Estimates, from a fitted model

Columns: ML-estimated compressional wave velocity [km s⁻¹]; ML-estimated shear modulus [gigapascals]; ML-estimated hardness [GPa]
Nd0.95Bi0.05Co1.83As2 | 4.7 57 5.1
Zn0.8Ni0.2P | 5.7 46.6 5.9
Er0.1Hf0.9 | 3.6 50.1 2.28
NbSbPt (F-43m) | 4.4 51 5.9
DyBeAgP2 | 5.1 51 5.1
F2 | 2.5 3.52 0.52
In0.93Ga0.1As0.07P0.9 | 4.8 33.9 4.87
AlNZr2 | 7.0 99 4.52
tetragonal Cu0.65Ag0.35AlTe2 (I-42d, No. 122) | 3.9 21.6 2.41
Co2Cr2O5 | 7.1 72 10.1
IrTbZr | 3.8 30.8 4.74
AlSe8Ti4 | 4.5 31.4 3.95
Co10Fe2Yb | 5.2 65 3.84
Ba3InSb3 | 3.1 17.8 2.08
GeSi2Ti3 | 7.3 95 12.4
Zr0.4Sb0.6 | 4.5 50.1 4.48
Li2O5Pt2Si | 4.8 51 7.1
EuHg7K2 | 2.1 9.7 1.00
Be2O4Sn | 8 103 12.7
Ca0.12Mg1.88Si0.49Sn0.5Bi0.01 | 5.9 38.6 3.93
Mg2Ge0.308Si0.132Sn0.55Bi0.01 | 5.4 37.9 4.01
PTb4Te4 | 3.5 28.7 2.96
Tm0.9Y0.1 | 3.1 28.3 0.61
GaSm9O15 | 5.5 60 7.7
Al2GeO5 | 8 92 10.7
C2SiZr3 | 7.5 123 5.5
Ge2HgS8Tl6 | 2.4 9.5 0.85
Al0.5Si1.5Y | 6.3 54 5.4
Ge3O12Tb4 | 5.6 53 7.8